Compound  Space group  Functional  Bulk modulus [GPa]
Au2Rh2ZnMg4Ba10  Cmce, #64  ML-DFT-r2SCAN  19.5